| Compound | Space group | Functional | Formation energy with SOC [eV atom⁻¹] |
|---|---|---|---|
| Sn4AsTeP2 | P2/m, #10 | ML-r2SCAN+rVV10 | -0.1 |
| thallium copper magnesium fluoride (Tl3Cu2MgF9) | P3, #143 | ML-r2SCAN | -2.2 |
| Rb2TcBrF5 | I4mm, #107 | ML-r2SCAN | -2.6 |
| Cu5Ga2Bi2 | P-1 | ML-r2SCAN | 0.1 |
| K2PuBr2Cl2F2 | P2_12_12, #18 | ML-r2SCAN+rVV10 | -2.6 |
| intermetallic Cu3AuPt2 | P4/mmm, #123 | ML-r2SCAN | -0.1 |
| Ba4InGa | P4/mmm | ML-r2SCAN | -0.4 |
| intermetallic NaPt5Mn | P-3m1, #164 | ML-r2SCAN | -0.3 |